Surrogate-model predictions

Compound & Functional & Remark & Work of separation [J/m²] \\
\hline
Pd$_{5}$B$_{2}$(100)/SnO$_{2}$(100) stack & surrogate r²SCAN+rVV10 & this method failed a lab check: work of separation & 1.79 \\
P4/mmm PdHg(110) on C2/m TiO(001) & surrogate r²SCAN+rVV10 & - & 1.93 \\
Ti$_{2}$AlN(0001)/HoHg(100) stack & surrogate r²SCAN+rVV10 & - & 3.26 \\
PtGe$_{2}$(110)/VNi$_{3}$(112) stack & surrogate r²SCAN+rVV10 & - & 3.08 \\
CuAl(001)/LaCu$_{2}$(10$\bar{1}$0) stack & surrogate r²SCAN+rVV10 & - & 2.81 \\
Pnma PtSi(100) on P63/mmc Mg(10-11) & surrogate r²SCAN+rVV10 & - & 2.46 \\
Co(0001) coating on TaC(001) (rock salt structure) & surrogate r²SCAN+rVV10 & this method has passed no lab check, and failed one on pairs that react & 3.17 \\
TiAl(101) on Mo5Si3(101) (W5Si3 structure) & surrogate r²SCAN+rVV10 & this method has passed no lab check, and failed one on pairs that react & 4.04 \\